Predictions of a model fitted to DFT for materials that may not exist (not first-principles results):

MgZn3TeS3 in Pmn2_1 | ML-r2SCAN+rVV10 shifted to the HSE06 gap | optical birefringence (λ → ∞) 0.0258
Cs3KTe2O8 in P-3m1 | ML-r2SCAN shifted to the HSE06 gap | optical birefringence (λ → ∞) 0.035
Sr2CaIn2As4 in C2/m | ML-r2SCAN+rVV10 shifted to the HSE06 gap | optical birefringence (λ → ∞) 0.221
C4H20FO4As in I4_1/a | ML-r2SCAN+rVV10 shifted to the HSE06 gap | optical birefringence (λ → ∞) 0.0055
Fr4TlCl5 in I4 | ML-r2SCAN shifted to the HSE06 gap+SOC | optical birefringence (λ → ∞) 0.0063
SrSnTeS in Pmm2 | ML-r2SCAN+rVV10 shifted to the HSE06 gap | optical birefringence (λ → ∞) 1.08
K4NaMn2Tl3Cl12 in P2_1 | ML-r2SCAN+rVV10 shifted to the HSE06 gap | optical birefringence (λ → ∞) 0.0215
Rb2TlBiF8 in I-4m2 | ML-r2SCAN shifted to the HSE06 gap | optical birefringence (λ → ∞) 0.0095
RbBaYSe3 in C2/m | ML-r2SCAN shifted to the HSE06 gap | optical birefringence (λ → ∞) 0.067
KCaVO4 in Cmcm | ML-r2SCAN shifted to the HSE06 gap | optical birefringence (λ → ∞) 0.051
CsLiThSe3 in Cmcm | ML-r2SCAN+rVV10 shifted to the HSE06 gap | optical birefringence (λ → ∞) 0.132
Cs3AsCe2Se6 in C2/m | ML-r2SCAN+rVV10 shifted to the HSE06 gap | optical birefringence (λ → ∞) 0.244
C14H6K2O18La2 in P-1 | ML-r2SCAN+rVV10 shifted to the HSE06 gap | optical birefringence (λ → ∞) 0.204
FrK3In2Cl6 in P2 | ML-r2SCAN+rVV10 shifted to the HSE06 gap | optical birefringence (λ → ∞) 0.0165
Si12H13ClO in Cc | ML-r2SCAN+rVV10 shifted to the HSE06 gap | optical birefringence (λ → ∞) 0.106
RaCaMo2O8 in I-4m2 | ML-r2SCAN shifted to the HSE06 gap | optical birefringence (λ → ∞) 0.100
La11Ac5O24 in C2 | ML-r2SCAN shifted to the HSE06 gap | optical birefringence (λ → ∞) 0.0031
BaSrPd4F12 in P-1 | ML-r2SCAN+rVV10 shifted to the HSE06 gap | optical birefringence (λ → ∞) 0.158
BaCuVF7 in C2 | ML-r2SCAN+U shifted to the HSE06 gap | optical birefringence (λ → ∞) 0.055
KGa6Te9AsS2 in P2/c | ML-r2SCAN shifted to the HSE06 gap | optical birefringence (λ → ∞) 0.39
C20H20GeN6O10 in P-1 | ML-r2SCAN+rVV10 shifted to the HSE06 gap | optical birefringence (λ → ∞) 0.39
Be3Te5RuS2 in Pnnm | ML-r2SCAN shifted to the HSE06 gap | optical birefringence (λ → ∞) 0.59
Tb7VI12 in R-3 | ML-r2SCAN+rVV10 shifted to the HSE06 gap | optical birefringence (λ → ∞) 0.240
AlRhSe3 in P21/m | ML-r2SCAN+rVV10 shifted to the HSE06 gap | optical birefringence (λ → ∞) 0.37